orthorhombic AlInN$_2$(010) [wurtzite (10-10)]/tetragonal BaS$_3$(001) junction; ML-r2SCAN+rVV10 with HSE06 band edges; valence band lineup (AlInN$_2$ measured from BaS$_3$): -0.33 eV